Output of a DFT surrogate for real and hypothetical materials:

Formula & Space group & Theory & Electron work function [eV] \\
\hline
monoclinic Pt$_{13}$In$_5$ (100) & C2/m, No. 12 & ML-r2SCAN & 4.74 \\